According to ML-r²SCAN, the Be2 C3 Hf2(20-21) surface in P6_3/mmc has a surface energy per unit area of 2.34 J/m^2.
At the ML-r²SCAN level, the Fe1 Li1 S4 Zn2(210) surface in Pmc2_1 shows a surface energy per unit area of 0.51 J/m^2.
At the ML-r²SCAN level, the (110) surface of Cr4Zn5 in I4/mmm shows a surface energy per unit area of 1.50 J/m^2.
At the ML-r²SCAN+rVV10 level, the Al2 C1 Ga3(110) surface in P4_132 shows a surface energy per unit area of 0.91 J/m^2.
According to ML-r²SCAN, the (310) surface of LaAlO3 in I4/mcm has a surface energy per unit area of 1.62 J/m^2.
According to ML-r²SCAN, the (001) surface of NbPd6Zn in P4/mmm has a surface energy per unit area of 1.59 J/m^2.
According to ML-r²SCAN, the Co6 Re2 Ta1(11-1) surface in C2/m has a surface energy per unit area of 2.87 J/m^2.
At the ML-r²SCAN level, the Gd2 In1 Ni2(112) surface in P4/mbm shows a surface energy per unit area of 1.19 J/m^2.
At the ML-r²SCAN level, the In1 Lu1 N2(100) surface in Pna2_1 shows a surface energy per unit area of 1.48 J/m^2.
According to ML-r²SCAN, the (001) surface of AgLiO2 in C2/m has a surface energy per unit area of 0.35 J/m^2.
According to ML-r²SCAN+rVV10, the Cu2 Se6 Sr1(011) surface in Pnnm has a surface energy per unit area of 0.42 J/m^2.
At the ML-r²SCAN level, the Li1 S4 Ta1 Tl2(20-1) surface in C2 shows a surface energy per unit area of 0.15 J/m^2.
At the ML-r²SCAN level, the (20-1) surface of MgHf4N5 in C2/m shows a surface energy per unit area of 1.71 J/m^2.
According to ML-r²SCAN+rVV10, the As1 Au3 Sr4 Zn2(001) surface in P2_1/m has a surface energy per unit area of 0.67 J/m^2.
At the ML-r²SCAN+rVV10 level, the Ir5 P1(151) surface in Cmmm shows a surface energy per unit area of 2.48 J/m^2.
According to ML-r²SCAN, the Al1 Os1 Zn1(11-21) surface in P3_112 has a surface energy per unit area of 1.97 J/m^2.